Properties predicted by machine learning for real and hypothetical materials (not simulated directly):

* RbKIrF6 (P312): ML-HSE06 predicted Eg 2.21 eV
* Cr8PaSn8Sb7O48 (Cmm2): ML-r2SCAN+U K0 213 GPa
* Sr2Hf3Ga4Sb2O17 (Pna21): ML-r2SCAN, without spin-orbit coupling, over all directions electron effective mass m* 1.23 mₑ
* a-W-Ge-Ti-Zr-O (cation ratio W:Ge:Ti:Zr = 36:30:26:8): ML-r2SCAN with HSE06's shift (remark: a learned potential made the glass; this method failed a lab check) predicted Tauc gap 4.22 eV
* LiNbO3 (R-3), Sr on Nb's site: ML-HSE06 (remark: further charges may be stable) acceptor ionization energy (0/1-) 1.85 eV
* amorphous P-doped SnO2 (12 cation % P): ML-r2SCAN+rVV10 (remark: a learned potential made the glass) density 6.01 g/cc
* wolfram (Pm-3n), dilute Cu impurity: ML-r2SCAN E_sol relative to the pure solute element 1.23 eV
* NiZrSe5 (Pnma): ML-r2SCAN+rVV10 modulus of elasticity in shear 20.6 GPa
* a-Ge-Al-O (cation ratio Ge:Al = 61:39): ML-HSE06 (remark: a learned potential made the glass) predicted E_gap (incl. tail states) 4.73 eV
* Sr2Li3Ge3Cl13 (P1), (110) facet: ML-r2SCAN+rVV10 surface formation energy 0.26 J/m2
* Ba2Mg3 (Fdd2): ML-r2SCAN modulus of elasticity in shear 7.5 GPa
* DyAgTe2 (P-421m), (001) surface: ML-r2SCAN+rVV10 (remark: 4f levels left out) ionisation energy 5.28 eV